ML-r²SCAN+rVV10 gives the (11-2) surface of SrLaNiRuO6 [Cm] a specific surface energy of 1.57 J m-2.